Approximate values from a learned model

We ran ML-r2SCAN on orthorhombic MgAlVS4 (Imma) and found that its predicted minimum vertical gap between the valence and conduction bands is 0.47 eV.